PdTa on an a-HfO2 substrate, interfacial oxygen 2 nm⁻²
functional: ML-r²SCAN
remark: a learned potential made the glass; this method failed a lab check
WF_eff: 4.1 eV

amorphous Te30Zn25Se23As22
functional: ML-HSE06
remark: a learned potential made the glass
predicted bandgap without tail states: 1.8 eV

amorphous SiO2/HfO2 gate stack with 75% B–25% Ga oxide dipole layer
functional: ML-r²SCAN
remark: a learned potential made the glass; this method failed a lab check; the HfO2 is largely crystalline
threshold voltage shift ΔVth: -0.07 V

GaMo4O8 (F-43m, cubic), interchange of one Ga atom and one Mo atom, charge: 0
functional: ML-r²SCAN
formation energy of a close antisite pair: 2.4 eV

ordered ZnTe0.125Se0.875 (P-4m2, tetragonal)
functional: ML-DD-r2SCANH with spin-orbit coupling
predicted Eg: 2.4 eV

YC2 on ZnTe(110)
functional: ML-r2SCAN with HSE06 band edges
remark: this method failed a lab check
n-type Schottky barrier height: 0.7 eV

Mn9Ga7 (P4mm), (101) surface
functional: ML-r²SCAN
ΔE_CH3* (r2SCAN): 0.3 eV

PrSi3 (I4/mmm), Si migration by the vacancy mechanism, path: the easiest
functional: ML-r2SCAN on a learned potential's paths
Em: 0.6 eV

BaTaSbO6 (P-31c, trigonal), W_Ta
functional: ML-HSE06
remark: further charges may be stable
ε(1+/0) − Ev: 3.4 eV

La3Pt4Si4 (Immm, orthorhombic)
functional: ML-r²SCAN
plasma frequency: 3.6 eV

NaPr(SO4)2 (P-1), interstitial O
functional: ML-r2SCAN with HSE06 band edges
remark: further charges may be stable; 4f levels left out
ε(0/1−) − Ev: 3.3 eV

amorphous Ta58La25Mg17 oxide
functional: ML-r²SCAN
remark: a learned potential made the glass
energy of formation: -3.1 eV/atom